Compound & Symmetry & Case & Theory & Remark & Result \\
\hline
single-layer ZrSe$_{2}$ supported on In (001) & - & - & ML-r2SCAN+rVV10 & - & ideal work of separation (unrelaxed) 0.50 J m-2 \\
Ca$_{6}$SiO$_{8}$ & Fm-3m & oxygen-site vacancy & ML-DD-RSH-CAM & further charges may be stable & (0/1+) donor level above the valence band 5.34 eV \\
Zn$_{4}$Rh$_{4}$Sr$_{3}$ & I-43m & - & ML-DFT-r2SCAN & - & unscreened plasma frequency 1.97 eV \\
MnMgO$_{3}$ & P2/m & - & ML-DFT-r2SCAN & - & m$_{h}$ 3.8 m₀ \\
F-43m AlAs (110) grown on Pbam Bi$_{2}$Al$_{4}$O$_{9}$ (100) & - & - & ML-r2SCAN+rVV10 with HSE06 band edges & - & valence band step from Bi$_{2}$Al$_{4}$O$_{9}$ to AlAs 1.86 eV \\
In$_{0.8125}$Ga$_{0.1875}$P/In$_{0.625}$Ga$_{0.375}$P heterojunction on GaAs(001) & - & - & ML-HSE06 with spin–orbit coupling & this method failed a lab check & conduction band step from In$_{0.8125}$Ga$_{0.1875}$P to In$_{0.625}$Ga$_{0.375}$P 0.12 eV \\
NiHf$_{3}$Ge$_{3}$ & C2/m & - & ML-DFT-r2SCAN & - & modulus of rigidity (G) 79 GPa \\
InPb3S4 & Cmce & - & ML-r2SCAN+rVV10 & - & modulus of rigidity (G) 21.2 GPa \\
majindeite (Mo$_{3}$Mg$_{2}$O$_{8}$) & - & hydrogen interstitial & ML-r2SCAN with HSE06 band edges & further charges may be stable & (1−/0) acceptor level above the valence band 2.71 eV \\
a-Hf$_{0.75}$Al$_{0.25}$O$_{x}$N$_{y}$ (N/(N+O) = 0.9) & - & - & ML-r2SCAN with HSE06's shift & a learned potential made the glass; this method failed a lab check & predicted band gap energy by the Tauc method 2.95 eV \\
K$_{6}$InGa$_{3}$Te$_{2}$Pb$_{6}$ & P1 & - & ML-r2SCAN and r2SCAN+rVV10 & - & static k value 19.8 \\
Pm-3n V$_{3}$Ge (100) grown on Fm-3m KCl (100) & - & - & ML-r2SCAN+rVV10 & this method failed a lab check & W$_{sep}$ 0.60 J m-2 \\
IrZnCd$_{2}$O$_{6}$ & I4/m & - & ML-DFT-HSE06 & - & high-frequency relative permittivity 7.09 \\
single-layer SnO supported on Fe (100) & - & - & ML-r2SCAN+rVV10 with HSE06 band edges & this method failed a lab check & n-type Schottky barrier height 1.83 eV \\
PtVP$_{2}$O$_{8}$ & P2$_{1}$ & - & ML-r2SCAN+U & without LO-TO splitting & highest optical phonon frequency at Γ 1197 cm⁻¹ \\
GeSi2O6 & P212121 & (001) surface & ML-DFT-r2SCAN & - & ionisation energy 8.23 eV \\